Estimated by a model fitted to DFT

ML-estimated r2SCAN+rVV10 run on cubic TiIr3(110) grown on rhombohedral Sb(0001) finished: interfacial work of separation = 2.6 J/m^2
ML-estimated r2SCAN+rVV10 run on tetragonal ZnGeAs2(100) grown on cubic HgF2(100) finished: interfacial work of separation = 2 J/m^2